Crystal  Symmetry  Functional  Result
CrMg2NbO6  P1, #1  ML-r2SCAN+U  orientation-averaged linear expansion coefficient α(300 K) 7 ×10⁻⁶ K⁻¹
Ca2Ru  I4/mcm, #140  ML-r2SCAN  orientation-averaged linear expansion coefficient α(300 K) 14 ×10⁻⁶ K⁻¹
Cr2MnNa3O14Si2Th  P1, #1  ML-r2SCAN  orientation-averaged linear expansion coefficient α(300 K) 8 ×10⁻⁶ K⁻¹
C16H8F2N2O2  P21/c, #14  ML-r2SCAN+rVV10, quasi-harmonic to first order  mean linear thermal expansion coefficient at 300 K from r2SCAN 20 ×10⁻⁶ K⁻¹
B2CuO6Sr2  P21/c, #14  ML-r2SCAN, quasi-harmonic to first order  mean linear thermal expansion coefficient at 300 K from r2SCAN 10 ×10⁻⁶ K⁻¹
Hg11Tl  P6/mmm  ML-r2SCAN+rVV10, quasi-harmonic to first order  mean linear thermal expansion coefficient at 300 K from r2SCAN 27 ×10⁻⁶ K⁻¹
Pr2TaNbO8  C2  ML-r2SCAN, quasi-harmonic to first order  mean linear thermal expansion coefficient at 300 K from r2SCAN 12 ×10⁻⁶ K⁻¹
Sr2CO4  Pnma  ML-r2SCAN  orientation-averaged linear expansion coefficient α(300 K) 15 ×10⁻⁶ K⁻¹
Lu3Ga5O12  Ia-3d  ML-r2SCAN  orientation-averaged linear expansion coefficient α(300 K) 7 ×10⁻⁶ K⁻¹
GeS10Sc2Tm6  I-42d, #122  ML-r2SCAN, quasi-harmonic to first order  mean linear thermal expansion coefficient at 300 K from r2SCAN 11 ×10⁻⁶ K⁻¹
Pb8Zr7SnO24  Pm-3m  ML-r2SCAN, quasi-harmonic to first order  mean linear thermal expansion coefficient at 300 K from r2SCAN 8 ×10⁻⁶ K⁻¹
MgMo2O7  C2  ML-r2SCAN, quasi-harmonic to first order  mean linear thermal expansion coefficient at 300 K from r2SCAN 13 ×10⁻⁶ K⁻¹
Dy4GaSbS9  Aea2  ML-r2SCAN, quasi-harmonic to first order  mean linear thermal expansion coefficient at 300 K from r2SCAN 12 ×10⁻⁶ K⁻¹
Cu13Ni3  Amm2, #38  ML-r2SCAN, quasi-harmonic to first order  mean linear thermal expansion coefficient at 300 K from r2SCAN 14 ×10⁻⁶ K⁻¹
HMnNi2O6  Pmn21, #31  ML-r2SCAN, quasi-harmonic to first order  mean linear thermal expansion coefficient at 300 K from r2SCAN 8 ×10⁻⁶ K⁻¹
Sr2Al3Ge  Cm  ML-r2SCAN  orientation-averaged linear expansion coefficient α(300 K) 15 ×10⁻⁶ K⁻¹
Ca7Mg2N6  C2/m, #12  ML-r2SCAN, quasi-harmonic to first order  mean linear thermal expansion coefficient at 300 K from r2SCAN 12 ×10⁻⁶ K⁻¹
NiSc6Se5Tl3  Cc, #9  ML-r2SCAN+rVV10  orientation-averaged linear expansion coefficient α(300 K) 14 ×10⁻⁶ K⁻¹
Ni2SnSr  P-62m, #189  ML-r2SCAN  orientation-averaged linear expansion coefficient α(300 K) 14 ×10⁻⁶ K⁻¹
ErO3Sc  R-3, #148  ML-r2SCAN, quasi-harmonic to first order  mean linear thermal expansion coefficient at 300 K from r2SCAN 6 ×10⁻⁶ K⁻¹
Ti3MnC8  P6/mmm  ML-r2SCAN, quasi-harmonic to first order  mean linear thermal expansion coefficient at 300 K from r2SCAN 7 ×10⁻⁶ K⁻¹
Ca2Ga3LaNi2  P-3m1, #164  ML-r2SCAN, quasi-harmonic to first order  mean linear thermal expansion coefficient at 300 K from r2SCAN 15 ×10⁻⁶ K⁻¹
KO9P3Sr  I41/amd, #141  ML-r2SCAN  orientation-averaged linear expansion coefficient α(300 K) 13 ×10⁻⁶ K⁻¹
Ag8Ca2Ge2O21V4Zn  P-421m, #113  ML-r2SCAN, quasi-harmonic to first order  mean linear thermal expansion coefficient at 300 K from r2SCAN 8 ×10⁻⁶ K⁻¹
Ca3Sn3Zn8  P4/mmm, #123  ML-r2SCAN  orientation-averaged linear expansion coefficient α(300 K) 21 ×10⁻⁶ K⁻¹
BCoTi  Cmcm, #63  ML-r2SCAN, quasi-harmonic to first order  mean linear thermal expansion coefficient at 300 K from r2SCAN 7 ×10⁻⁶ K⁻¹
Al3N22Sc11W4  Pmn21, #31  ML-r2SCAN  orientation-averaged linear expansion coefficient α(300 K) 5 ×10⁻⁶ K⁻¹
B2IrPt  P-6m2, #187  ML-r2SCAN, quasi-harmonic to first order  mean linear thermal expansion coefficient at 300 K from r2SCAN 8 ×10⁻⁶ K⁻¹
CoGe4Mn11  Pmm2, #25  ML-r2SCAN, quasi-harmonic to first order  mean linear thermal expansion coefficient at 300 K from r2SCAN 18 ×10⁻⁶ K⁻¹
EuFe4Co3As18  Im-3  ML-r2SCAN, quasi-harmonic to first order  mean linear thermal expansion coefficient at 300 K from r2SCAN 9 ×10⁻⁶ K⁻¹
B2BaGa2O7  Cmcm, #63  ML-r2SCAN  orientation-averaged linear expansion coefficient α(300 K) 6 ×10⁻⁶ K⁻¹
B2Fe  P6/mmm, #191  ML-r2SCAN, quasi-harmonic to first order  mean linear thermal expansion coefficient at 300 K from r2SCAN 7 ×10⁻⁶ K⁻¹